crystal  space group  system  functional  remark  result
cubic Sc2VGa intermetallic  Fm-3m  -  ML-DFT (PBEsol)  -  predicted electronic band gap 0.0 eV
amorphous Si57Sr36Y7 oxide  -  -  ML-hybrid DFT (HSE06)  a learned potential made the glass  predicted band gap Eg including band-tail states 5.4 eV
crystalline Hf3Al/amorphous Al2O3, with 7 O/nm² at the interface  -  -  ML-DFT (r2SCAN)  a learned potential made the glass  rigid work of separation 2.5 J m-2
TbGa3  Pm-3m  -  ML-r2SCAN, quasi-harmonic to first order  -  r2SCAN-calculated average linear thermal expansivity at room temperature 18 ×10⁻⁶ K⁻¹
orthorhombic Ba6Tc6Ni3Os intermetallic  Pmm2  -  ML-DFT (r2SCAN)  -  incompressibility 38 GPa
Bi2Mg4O9  R-3c  -  ML-DFT (r2SCAN)  -  electron effective mass m* 0.4 m_0
tetragonal lanthanum copper zirconium nitride LaCuZrN2  P4/nmm  -  ML-DFT (r2SCAN)  -  predicted electronic band gap 0.0 eV
monoclinic La4Ti6Zn11Ga intermetallic  Cm  -  ML-DFT (r2SCAN)  -  plasma energy ħω_p 1.6 eV
Cs2Cu7Nb3Te12  Imm2  Cu on Nb's site, in the growth that favours it most  ML-r2SCAN with HSE06 band edges  further charges may be stable  defect formation energy with EF halfway between the VBM and CBM 1.2 eV
orthorhombic holmium rhodium germanide HoRh4Ge2(010) surface  Pnma  -  ML-DFT (r2SCAN)  -  work function φ 4.2 eV
orthorhombic bismuth gallium oxide BiGaO3  Pnma  -  ML-DFT (r2SCAN)  -  electron effective mass m* 0.6 m_0
ZnSiAs2 (110) with a SrY2O4 (001) overlayer  -  -  ML-r2SCAN+rVV10  this method failed a lab check  separation work 1.1 J m-2
Al2SiTe  P-4m2  -  ML-r2SCAN+rVV10  -  incompressibility 60 GPa
trigonal sodium calcium indium bromide NaCaInBr6  P312  -  ML-r2SCAN+rVV10  -  electron effective mass m* 0.6 m_0
monoclinic potassium lithium zirconium selenide K2Li2ZrSe4  C2/m  -  ML-DFT (r2SCAN)  -  electron effective mass m* 0.6 m_0
melt-quenched amorphous Ga28Si54Te18  -  -  an ML model of a learned potential  -  ρ_mass 4.3 g/cm3